Estimates, from a fitted model

compound | ML-estimated Vickers hardness H_V [GPa]
Ni2In3Tb is 3.95
Fe2VB4 is 17.6
GeCaAl is 3.87
F2Zr is 7.5
CdGa0.4Fe1.6O4 is 7.7
BaAs2O6 is 4.62
Al0.1946In0.7784O is 6.3
V5NbTiTaYCe is 4.55
Ba3.3La0.33Sn0.67Bi1.7Se8 is 1.79
Pb2Ti3O8 is 5.1
In4Tl2SrTe3S7 is 1.35
Eu0.95Sr0.05 is 0.237
ZrC12 is 37.0
Ti0.8V0.2C is 32.5
LiBrO3 (R-3c) is 2.48
Gd2Al3.98Ge3.02 is 4.03